{"compound": "Ni2Mg2Ca5", "space_group": "Cmce", "method": "ML-DFT (r2SCAN)", "bulk modulus [GPa]": 29.3}
{"compound": "Tl2Mg5Li5Cs3S10", "space_group": "I-4m2", "method": "ML-DD-r²SCANH with spin-orbit coupling", "estimated bandgap [eV]": 3.43}
{"compound": "Zn16AuDy2(01-11)", "space_group": "R3m", "method": "ML-DFT (r2SCAN)", "surface energy [J/m2]": 1.27}
{"compound": "WCu2S4", "space_group": "P-1", "system": "interstitial S", "method": "ML-r²SCAN with HSE06 band edges", "remark": "further charges may be stable", "acceptor level (-/0) above Ev [eV]": 1.81}
{"compound": "amorphous Te34Sr34Mg32 oxynitride with 23% N", "method": "ML-DFT (r2SCAN)", "remark": "a learned potential made the glass", "formation energy [eV per atom]": -2.03}
{"compound": "Li2Ni2TeO6", "space_group": "C2/m", "system": "(201) surface", "method": "ML-DFT (r2SCAN)", "surface energy [J/m2]": 0.88}
{"compound": "LiPuTl3V3Br14", "space_group": "I-42d", "method": "ML-r²SCAN+rVV10", "me* [m_e]": 20.1}
{"compound": "HfAg4S4", "space_group": "I-42m", "system": "at 300 K", "method": "ML-r²SCAN+rVV10", "lattice thermal conductivity without isotope scattering [W/m·K]": 0.45}
{"compound": "W(110) on NaCl(110) (rock salt structure)", "method": "ML-r²SCAN+rVV10", "remark": "this method failed a lab check", "work of separation [J/m2]": 0.63}
{"compound": "Ti2BaCs8O9", "space_group": "P-1", "method": "ML-DFT (r2SCAN)", "shear modulus μ [GPa]": 8.8}
{"compound": "amorphous 81.5HfO2–5.4La2O3–9.8ZrO2–3.3Ta2O5 (mol%)", "method": "ML-DFT (r2SCAN)", "remark": "a learned potential made the glass", "static relative permittivity εr": 20.4}
{"compound": "full-Heusler TiFe2Si", "system": "at 300 K", "method": "ML-DFT (r2SCAN)", "lattice thermal conductivity without isotope scattering [W/m·K]": 90}